# A fitted model's guesses for real and hypothetical materials (not simulated directly)

Calculations on PaPuBr5 [P21/m] with ML-r²SCAN+rVV10 yield an electron effective mass of 9.5 electron masses.
With ML-r²SCAN, we obtain for Hf4Sc2Cu4Sn2Pd3 [No. 10] a formation energy of -0.50 eV per atom.
Calculations on amorphous As38Bi37Y25 oxide with ML-r²SCAN+rVV10 (remark: a learned potential made the glass) yield a Young's modulus of 57 GPa.
With ML-r²SCAN+rVV10, we obtain for the NbSe2/monolayer PbI2 junction a unrelaxed work of separation of 0.20 J/m².